Approximate values: calculated results with some random noise added.

The approximate HSE06 value of the pairing energy (neutral defects, positive if bound) for the Si vacancy paired with a H interstitial defect in zircon (ZrSiO4) (remark: the host may rearrange around v_Si–H_i(0); v_Si(0) can rearrange into a lower defect; the host may rearrange around v_Si(0); v_Si can rearrange into a lower defect) is about 6.02 eV.
Property: pairing energy (neutral defects, positive if bound); system: a H interstitial defect paired with an O interstitial defect in diamond-cubic Ge (#227); approximate HSE06 value: about 0.84 eV.
Method: approximate HSE06; property: pairing energy (neutral defects, positive if bound); structure: a Mg substitutional on Si paired with a Na interstitial defect in quartz (SiO2) (#154) (remark: the host may rearrange around Mg_Si(0)); value: 6.60 eV.
Next is a C substitutional on O paired with a W substitutional on Hf in monoclinic HfZrO4 (#7, compositionally ordered alloy), where approximate HSE06 puts the pairing energy (neutral defects, positive if bound) at about 4.1 eV.
Approximate HSE06 predicts the pairing energy (neutral defects, positive if bound) for As on Si's site next to N on C's site in 4H-SiC (P63mc) to be about 1.84 eV.
Approximate HSE06 puts the pairing energy (neutral defects, positive if bound) for Al on La's site next to interstitial H in hexagonal La2O3 (P-3m1) at about 1.1 eV.
The predicted pairing energy (neutral defects, positive if bound) for a N substitutional on O paired with the La vacancy in hexagonal La2O3 (remark: the host may rearrange around N_O–v_La(0); the host may rearrange around v_La(0)), using approximate HSE06, is 4.3 eV.
The approximate HSE06 number for the pairing energy (neutral defects, positive if bound) of a Mg substitutional on Si paired with a Ti substitutional on Si in beta-Si3N4 is 0.92 eV.
The table lists the approximate HSE06 pairing energy (neutral defects, positive if bound) for the Al vacancy paired with a H interstitial defect in theta-Al2O3 as about 6.57 eV.
For a Li substitutional on Ga paired with a H interstitial defect in hexagonal GaN, the pairing energy (neutral defects, positive if bound) at the approximate HSE06 level of theory is about 4.76 eV.
For a F substitutional on O paired with a Hf substitutional on La in A-type La2O3 (remark: a level of F_O(0) may be missing; a level of Hf_La(0) may be missing), the pairing energy (neutral defects, positive if bound) at the approximate HSE06 level of theory is about 0.1 eV.
If approximate HSE06 is used for Ti on Hf's site next to interstitial H in HfO2 (Pca21), the resulting pairing energy (neutral defects, positive if bound) is 2.16 eV.
For reference, the approximate HSE06 pairing energy (neutral defects, positive if bound) for a Si substitutional on Hf paired with a W substitutional on Hf in baddeleyite-type HfO2 is 0.07 eV.
Note that the approximate HSE06 pairing energy (neutral defects, positive if bound) for a Mg substitutional on Al paired with a Mg substitutional on Al in α-Al2O3 is 0.5 eV.
Property: pairing energy (neutral defects, positive if bound); system: a C substitutional on O paired with a Ta substitutional on Hf in baddeleyite-type HfO2; approximate HSE06 value: about 2.18 eV.
Property: pairing energy (neutral defects, positive if bound); system: Ca on Al's site next to Si on Al's site in wurtzite AlN (P63mc); approximate HSE06 value: about 5.0 eV.
